# Learned estimates of DFT results

[ML-r2SCAN+rVV10 and HSE06] CsLaMnSe₃ in Cmcm: ε(0) = 10